Within ML-r²SCAN, monoclinic TaAlVCo4Si4 (P21/m, No. 11) is found to have a mass density of 7.46 g/cc.